Within ML-r2SCAN meta-GGA, Al2BaSe4 [No. 1] is found to have an estimated bandgap of 3.4 eV.